{"formula": "TaBO4(100) (I4_1/amd)/TiS2(0001) (P-3m1) stack", "xc": "ML-r²SCAN+rVV10 with HSE06 band edges", "valence-band offset (TaBO4 minus TiS2) [eV]": -2.82}